Source of all values: a machine-learned model estimating the named method's output, not calculations or measurements. Some random noise has been added.

Q: What is the estimated r2SCAN interfacial segregation energy (energy at the preferred interface site, taking the semiconductor interior as zero) for aluminum on a host lattice site at the boundary between silicon (110) and a film of ZrMo2 (relaxed from COD 1522745) (remark: an idealized interface)? A: -1.90 eV.
In estimated r2SCAN, the interface segregation energy (referenced to the dopant inside the semiconductor, negative if the best interface site attracts it) associated with the Se_Si substitutional defect in the interfacial region of tantalum/silicon (110) (remark: an idealized interface) is about -2.2 eV.
The short answer is that the estimated r2SCAN segregation energy for a single phosphorus atom replacing Si at the plane of contact between LaCu2 and silicon (001) (remark: an idealized interface) is -1.9 eV.
Method: estimated r2SCAN; property: segregation energy (dopant energy at the best interface site minus that inside the semiconductor); structure: one carbon atom in an interstitial position at the interface that silicon (110) forms with rhenium (remark: an idealized interface); value: -2.0 eV.
